Crystal, Theory, Remark, Interfacial work of separation [J m⁻²]
Sn (100) on top of MoSi-terminated Mo5Si3 (110), ML-r2SCAN+rVV10, this method failed a lab check, 2.4
Cu3Au (111) on top of MoSi2 (110), ML-r2SCAN+rVV10, this method failed a lab check, 3.0
K (110) on top of BeAl2O4 (100), ML-r2SCAN+rVV10, this method failed a lab check, 1.0
Ni (001) on top of VC (110), ML-r2SCAN+rVV10, this method failed a lab check, 5.0
Cu(001) on TiSi-ended Ti5Si3(10−11) (Mn5Si3 structure), ML-r2SCAN+rVV10, this method failed a lab check, 3.2
Os (0001) on top of diamond-structured C (001), ML-r2SCAN+rVV10, this method failed a lab check, 4.2
NiAl(110) on NbO(110) (niobium monoxide structure), ML-r2SCAN+rVV10, this method failed a lab check, 2.7
Ru (0001) on top of Ti-terminated Ti5Si3 (10−11), ML-r2SCAN+rVV10, this method failed a lab check, 4.7
Ir (111) on top of Ti-terminated Ti3SiC2 (0001), ML-r2SCAN+rVV10, this method failed a lab check, 6.3
NiAl (110) on top of TiAl-terminated Ti3AlC (001), ML-r2SCAN+rVV10, this method failed a lab check, 2.9
CoAl (110) on top of LaOCl (001), ML-r2SCAN+rVV10, this method failed a lab check, 0.4
Sn(100) on MgO(001) (rock salt structure), ML-r2SCAN+rVV10, this method failed a lab check, 0.4
Co (0001) on top of Ta-terminated Ta2N (10−11), ML-r2SCAN+rVV10, this method failed a lab check, 4.7
Mo (110) on top of BaO-terminated BaTiO3 (001), ML-r2SCAN+rVV10, this method failed a lab check, 0.8
Sn (100) on top of Hf-terminated SrHfO3 (101), ML-r2SCAN+rVV10, this method failed a lab check, 0.7
Ir (001) on top of OsB2 (210), ML-r2SCAN+rVV10, this method failed a lab check, 4.5
AgMg (110) on top of KTaO3 (110), ML-r2SCAN+rVV10, this method failed a lab check, 1.0
Ta (110) on top of WO2 (100), ML-r2SCAN+rVV10, this method failed a lab check, 3.1
Bi(0001) on Mo2C(110) (ζ-Fe2N structure), ML-r2SCAN+rVV10, this method failed a lab check, 2.0
Sb (0001) on top of Y2SiO5 (−111), ML-r2SCAN+rVV10, this method failed a lab check, 0.4
Rh (111) on top of V2C (110), ML-r2SCAN+rVV10, this method failed a lab check, 5.0
Ta (110) on top of Ta-terminated tungsten carbide-structured TaN (10−11), ML-r2SCAN+rVV10, this method failed a lab check, 4.5
Bi(0001) on CaTiO3(100) (orthorhombic perovskite structure), ML-r2SCAN+rVV10, this method failed a lab check, 0.4
V (110) on top of PbO (001), ML-r2SCAN+rVV10, this method failed a lab check, 1.1
Re(0001) on MoSi-ended Mo3Si(001) (A15 structure), ML-r2SCAN+rVV10, this method failed a lab check, 4.6
Zn (0001) on top of Ni2Si (101), ML-r2SCAN+rVV10, this method failed a lab check, 2.4
Hf (0001) on top of Al-terminated Nb2AlC (0001), ML-r2SCAN+rVV10, this method failed a lab check, 3.8
Sn (100) on top of OsO2 (110), ML-r2SCAN+rVV10, this method failed a lab check, 1.8
In (101) on top of Pt2Si (112), ML-r2SCAN+rVV10, this method failed a lab check, 2.1
Pb (001) on top of OsO2 (110), ML-r2SCAN+rVV10, this method failed a lab check, 1.5
Ni (001) on top of TiAl-terminated Ti3AlN (111), ML-r2SCAN+rVV10, this method failed a lab check, 5.5
La(111) on RhSi(001) (FeSi structure), ML-r2SCAN+rVV10, this method failed a lab check, 3.2